Learned estimates of DFT results for possibly hypothetical materials:

ML-r2SCAN+rVV10 gives RbGdMnS3 (rubidium gadolinium manganese sulfide) in Cmcm, orthorhombic a mh* of 4.2 mₑ.
ML-r2SCAN gives Cs2RbLaY2F12 in P-1, triclinic (temperature: 300) a Tr(κL)/3 of the isotopically pure material at 300 K (BTE, r2SCAN functional) of 0.79 W/m·K.